The numbers that follow are not calculations or measurements: all are machine-learned estimates of what the specified method would give. Some random noise has been added.

Note on the vacancy–P complex (VO–PO) in rutile TiO2 (P42/mnm): complex binding energy (neutral defects, energy cost of separating the pair) with surrogate HSE06 hybrid DFT is about 1.64 eV.
In the case of the Pt3Sn (111)/rock salt-structured TiC (001) stack with O at 2/3 monolayer coverage between the layers (remark: not checked against measurements), the relaxed work of separation (cost per unit area of detaching the film, with the impurity on the more favourable face) from surrogate r2SCAN meta-GGA is about 0.12 J/m2.
Modelling C on Ge's site next to Pd on Si's site in zinc-blende SiGe (F-43m, an ordered alloy) with surrogate HSE06 hybrid DFT, one finds that the binding energy Eb (positive if bound) for neutral defects is 0.9 eV.
In the case of the Mo<sub>i</sub>–Fe<sub>Sn</sub> complex in cassiterite (SnO<sub>2</sub>), the binding energy E<sub>b</sub> (neutral pair from neutral constituents, > 0 is attractive) from surrogate HSE06 hybrid DFT is 4.9 eV.
